Neural-network predictions for possibly hypothetical materials:

Hf2GaSi3 (P3m1) was studied in ML-DFT (r2SCAN), where its modulus of rigidity (G) equals 79 GPa.
Within ML-DFT (r2SCAN), Zr2FeRu2W (R-3m) is found to have a modulus of rigidity (G) of 68 GPa.
Within ML-DFT (r2SCAN), PaNi6Ge (P4/mmm) is found to have a modulus of rigidity (G) of 67 GPa.
Within ML-r2SCAN+rVV10, CsRb2In3Br12 (P212121) is found to have a modulus of rigidity (G) of 5.1 GPa.
LaIrCu (Pnma) was studied in ML-DFT (r2SCAN), where its modulus of rigidity (G) equals 26.5 GPa.
Within ML-DFT (r2SCAN), Ta9Pt2C8 (I4/mmm) is found to have a modulus of rigidity (G) of 157 GPa.
Within ML-DFT (r2SCAN), Li2MnTe2 (Ibam) is found to have a modulus of rigidity (G) of 11.5 GPa.
Ca2Ru4GaGe3 (P-4m2) was studied in ML-DFT (r2SCAN), where its modulus of rigidity (G) equals 40.8 GPa.
Within ML-DFT (r2SCAN), La3Hf3Al6Ru4 (Cmcm) is found to have a modulus of rigidity (G) of 48.4 GPa.
C9H15P9ORa (Cc) was studied in ML-r2SCAN+rVV10, where its modulus of rigidity (G) equals 7.4 GPa.
neodymium(III) selenide (Fddd) was studied in ML-r2SCAN+rVV10, where its modulus of rigidity (G) equals 23.2 GPa.
Within ML-DFT (r2SCAN), ZrAl3Cr2Te9 (F-43m) is found to have a modulus of rigidity (G) of 16.6 GPa.
Si3O3(AsO4)2 (P-1) was studied in ML-r2SCAN+rVV10, where its modulus of rigidity (G) equals 36.9 GPa.
Within ML-r2SCAN+rVV10, Cu3VS8 (R-3) is found to have a modulus of rigidity (G) of 44.7 GPa.
Within ML-DFT (r2SCAN), BaAg5 (F-43m) is found to have a modulus of rigidity (G) of 17.6 GPa.
Nb12Ge3Sb (Cmmm) was studied in ML-DFT (LDA), where its modulus of rigidity (G) equals 68 GPa.
HgZn3Se4 (P-43m) was studied in ML-r2SCAN+rVV10, where its modulus of rigidity (G) equals 23.9 GPa.
Within ML-DFT (r2SCAN), Rh2ZnGa (I4/mmm) is found to have a modulus of rigidity (G) of 93 GPa.
Within ML-DFT (r2SCAN), SrScPd2Al (I-4m2) is found to have a modulus of rigidity (G) of 21.4 GPa.
Ta9Sn15Se7S3 (Cmmm) was studied in ML-r2SCAN+rVV10, where its modulus of rigidity (G) equals 48.0 GPa.
Sc3V7C8 (I4/m) was studied in ML-DFT (r2SCAN), where its modulus of rigidity (G) equals 150 GPa.
Within ML-DFT (r2SCAN), SnRh4Al3 (I4/mmm) is found to have a modulus of rigidity (G) of 87 GPa.
Within ML-DFT (r2SCAN), KY2CuSe4 (Cmcm) is found to have a modulus of rigidity (G) of 28.3 GPa.
Within ML-DFT (r2SCAN), V5Tl (R32) is found to have a modulus of rigidity (G) of 60 GPa.
Na4LiCo3O8 (C2/m) was studied in ML-r2SCAN+U, where its modulus of rigidity (G) equals 81 GPa.
Ni2Cu (P4/nmm) was studied in ML-DFT (r2SCAN), where its modulus of rigidity (G) equals 83 GPa.
Within ML-DFT (r2SCAN), TiRh2Au (P4/mmm) is found to have a modulus of rigidity (G) of 108 GPa.
CrRh3Pt12 (P4/mmm) was studied in ML-DFT (r2SCAN), where its modulus of rigidity (G) equals 87 GPa.
La3NiGeS7 (Cm) was studied in ML-DFT (r2SCAN), where its modulus of rigidity (G) equals 28.2 GPa.
Within ML-r2SCAN+rVV10, Hf5RhSb3 (P63/mcm) is found to have a modulus of rigidity (G) of 56 GPa.
MnFeIn2O6 (R3m) was studied in ML-r2SCAN+U, where its modulus of rigidity (G) equals 68 GPa.
ScCuO3 (Pnma) was studied in ML-r2SCAN+U, where its modulus of rigidity (G) equals 76 GPa.